Importantly, the ML-estimated static dielectric constant ε_s of GdCrN3 is 41.4.
Co2(SO3)3 is known to have a room-temperature ML-estimated static relative permittivity of 6.1.